* o-dysprosium manganite: ML-r2SCAN+U (remark: without LO-TO splitting) highest-frequency Γ mode without LO–TO splitting 622 cm⁻¹
* As₃LaO₈ (space group C2/m): ML-r2SCAN+U (remark: without LO-TO splitting) highest-frequency Γ mode without LO–TO splitting 916 cm⁻¹
* C₄H₈N₁₀O₄ (space group P2₁/c): ML-HSE06 (remark: without LO-TO splitting) highest-frequency Γ mode without LO–TO splitting 3373 cm⁻¹
* Sb₄Th₅ (space group P6₃/mcm): ML-r2SCAN (remark: without LO-TO splitting) highest-frequency Γ mode without LO–TO splitting 155 cm⁻¹
* Cs₃K₂Lu₃O₁₀Sc₂ (space group P2₁/m): ML-r2SCAN (remark: without LO-TO splitting) highest-frequency Γ mode without LO–TO splitting 644 cm⁻¹
* O₆TeTi₂ (space group P321): ML-r2SCAN (remark: without LO-TO splitting) highest-frequency Γ mode without LO–TO splitting 775 cm⁻¹
* MgNS₂Se (space group C2/m): ML-r2SCAN+rVV10 (remark: without LO-TO splitting) highest-frequency Γ mode without LO–TO splitting 1376 cm⁻¹
* AgKS₂SeZr (space group P2₁/m): ML-r2SCAN (remark: without LO-TO splitting) highest-frequency Γ mode without LO–TO splitting 307 cm⁻¹
* Be₁₃C₇Ca₃HfN₈ (space group Cc): ML-r2SCAN (remark: without LO-TO splitting) highest-frequency Γ mode without LO–TO splitting 1399 cm⁻¹
* O₉ScV₃ (space group P2₁/m): ML-r2SCAN (remark: without LO-TO splitting) highest-frequency Γ mode without LO–TO splitting 1033 cm⁻¹
* FeO₆Sr₂Ta (space group P2₁/c): ML-r2SCAN+U (remark: without LO-TO splitting) highest-frequency Γ mode without LO–TO splitting 846 cm⁻¹
* Li2RuBr6 (space group P-1): ML-r2SCAN (remark: without LO-TO splitting) highest-frequency Γ mode without LO–TO splitting 317 cm⁻¹
* CdHfIn₂Li₂O₉Si (space group P1̄): ML-r2SCAN (remark: without LO-TO splitting) highest-frequency Γ mode without LO–TO splitting 904 cm⁻¹
* Ag₂CdS₂Se₂Sn (space group C2/c): ML-r2SCANh (remark: without LO-TO splitting) highest-frequency Γ mode without LO–TO splitting 334 cm⁻¹
* Co₈O₂₁ (space group P1̄): ML-r2SCAN (remark: without LO-TO splitting) highest-frequency Γ mode without LO–TO splitting 1095 cm⁻¹
* Sr3Fe2N4 (space group Pnna): ML-r2SCAN (remark: without LO-TO splitting) highest-frequency Γ mode without LO–TO splitting 695 cm⁻¹
* Na₂PdSe₂ (space group Immm): ML-r2SCAN+rVV10 (remark: without LO-TO splitting) highest-frequency Γ mode without LO–TO splitting 247 cm⁻¹
* CuMo₂O₈Zn (space group P1): ML-r2SCAN (remark: without LO-TO splitting) highest-frequency Γ mode without LO–TO splitting 956 cm⁻¹
* CuSe₈Sr₃Zr₂ (space group Cmc2₁): ML-r2SCAN (remark: without LO-TO splitting) highest-frequency Γ mode without LO–TO splitting 255 cm⁻¹
* As₃CuS₂Si₂ (space group P4̄m2): ML-HSE06 (remark: without LO-TO splitting) highest-frequency Γ mode without LO–TO splitting 514 cm⁻¹
* Al₂BaF₂O₆Zn₃ (space group P2₁): ML-r2SCAN (remark: without LO-TO splitting) highest-frequency Γ mode without LO–TO splitting 834 cm⁻¹
* gallium orthoborate (space group C2/c): ML-r2SCAN+U (remark: without LO-TO splitting) highest-frequency Γ mode without LO–TO splitting 1177 cm⁻¹
* Al₂Se₇Zn₄ (space group P4̄2₁c): ML-r2SCAN (remark: without LO-TO splitting) highest-frequency Γ mode without LO–TO splitting 397 cm⁻¹
* B₃CuS₅ (space group P1): ML-r2SCAN (remark: without LO-TO splitting) highest-frequency Γ mode without LO–TO splitting 790 cm⁻¹